# Output of a DFT surrogate (not calculations)

Formula & Symmetry & Case & Theory & Remark & Result \\
\hline
amorphous Hf62Ti38 oxide & - & - & ML-r2SCAN+rVV10 & a learned potential made the glass & density 7.53 g/cm³ \\
amorphous GeTeSe (atomic ratio Ge:Te:Se = 23:15:62) & - & - & an ML model of a learned potential & - & density 4.23 g/cm³ \\
LiB₆C & Amm2 & - & ML-r2SCAN & - & electronic permittivity by r2SCAN 7.15 \\
Li₆Ga₃Co₄Pd₄ & F4̄3m & - & ML-HSE06 & - & estimated band gap 0.00 eV \\
Ir(111) deposited on MgTiO₃(0001) (ilmenite structure) & - & - & ML-r2SCAN+rVV10 & this method failed a lab check & work of separation 0.83 J/m² \\
lanthanum zinc titanate & P4/mmm & - & ML-r2SCAN+U & - & hole mass 1.01 m_e \\
crystalline IrMo on an a-HfO₂ substrate, interfacial oxygen 4.5 nm⁻² & - & - & ML-r2SCAN & a learned potential made the glass & unrelaxed work of separation 2.95 J/m² \\
NaKBeF₄ & Pnma & - & ML-r2SCAN & - & static dielectric constant 5.31 \\
Zr2IrAl3 & P63/mmc & - & ML-r2SCAN & - & estimated band gap 0.00 eV \\
YAgS2N8 & P2/c & - & ML-HSE06, on the structure from r2SCAN0 & - & electronic permittivity in HSE06 3.88 \\
orthorhombic La₂TiO₅ & - & Ti–La antisite pair, charge: 0 & ML-r2SCAN & - & energy to exchange two nearby atoms 3.52 eV \\
BiFeO3 & Pnma & - & ML-HSE06 & - & electronic permittivity 7.00 \\